Estimated by a model fitted to DFT

film of tetragonal Cr5B3 (001) on monoclinic LaTaO4 (011) by estimated r2SCAN+rVV10 (remark: this method failed a lab check: work of separation) -> work of separation 1.78 J/m²
film of orthorhombic Ti6Ge5 (010) on cubic ZrMo2 (110) by estimated r2SCAN+rVV10 -> work of separation 4.69 J/m²
Pm-3m LaCd(100) on P4/mmm FePt(101) by estimated r2SCAN+rVV10 -> work of separation 3.3 J/m²
film of body-centered cubic W (110) on antifluorite Rh2P (111) by estimated r2SCAN+rVV10 -> work of separation 3.83 J/m²
P42/mnm RuO2(110) on Fm-3m TaC(100) by estimated r2SCAN+rVV10 -> work of separation 2.39 J/m²
film of hexagonal Co (10-10) on cubic KCl (110) by estimated r2SCAN+rVV10 (remark: this method failed a lab check: work of separation) -> work of separation 0.58 J/m²
film of tetragonal Nb4N5 (001) on monoclinic Ni5Ge3 (110) by estimated r2SCAN+rVV10 -> work of separation 2.24 J/m²
Fm-3m Rb2O(110) on Pnma LaYO3(100) by estimated r2SCAN+rVV10 -> work of separation 1.03 J/m²
film of rhombohedral Bi (0001) on monoclinic PbTi3O7 (001) by estimated r2SCAN+rVV10 (remark: this method failed a lab check: work of separation) -> work of separation 0.43 J/m²
film of orthorhombic InS (100) on antifluorite K2Te (110) by estimated r2SCAN+rVV10 -> work of separation 0.42 J/m²
Pnma ZrGe(010) on Pnma NiGe(001) by estimated r2SCAN+rVV10 -> work of separation 2.73 J/m²
film of NaCl-type InTe (100) on cubic CuI (110) by estimated r2SCAN+rVV10 (remark: this method failed a lab check: work of separation) -> work of separation 0.33 J/m²
film of β-Ta2N (0001) on orthorhombic CaAg (010) by estimated r2SCAN+rVV10 -> work of separation 2.23 J/m²
P-31c Ti6O(10-10) on I41md NbAs(001) by estimated r2SCAN+rVV10 -> work of separation 5.53 J/m²
film of hexagonal Zr5Al3C (10-10) on monoclinic Pt5Se4 (001) by estimated r2SCAN+rVV10 -> work of separation 2.84 J/m²
film of tetragonal AgGaS2 (110) on β-BaCu4S3 (010) by estimated r2SCAN+rVV10 -> work of separation 0.5 J/m²
film of hexagonal Ti (10-10) on hexagonal ZrB2 (11-20) by estimated r2SCAN+rVV10 -> work of separation 4.8 J/m²
film of face-centered cubic Au (100) on rhombohedral BaTiO3 (11-20) by estimated r2SCAN+rVV10 (remark: this method failed a lab check: work of separation) -> work of separation 0.82 J/m²
Pnnm PtGe2(101) on P4/nmm BaHfN2(001) by estimated r2SCAN+rVV10 (remark: this method failed a lab check: work of separation) -> work of separation 0.98 J/m²
film of tetragonal Bi2O2Se (101) on orthorhombic BaZnOS (001) by estimated r2SCAN+rVV10 -> work of separation 0.5 J/m²
film of cubic LiCl (100) on cubic BaF2 (111) by estimated r2SCAN+rVV10 -> work of separation 0.51 J/m²
film of tetragonal Ni2B (211) on tetragonal Pt3Ge (211) by estimated r2SCAN+rVV10 -> work of separation 3.7 J/m²
P63mc BeO(10-10) on P4/nmm LaCuOSe(100) by estimated r2SCAN+rVV10 -> work of separation 1.04 J/m²
film of orthorhombic Zr3AlN (001) on body-centered cubic W (110) by estimated r2SCAN+rVV10 -> work of separation 4.26 J/m²